Values estimated by a neural network for real and hypothetical materials (not calculations)

| Formula | Method | Remark | Mean bond length [Å] |
|---|---|---|---|
| amorphous Al87P13 oxide | ML-r²SCAN+rVV10 | a learned potential made the glass | 1.77 |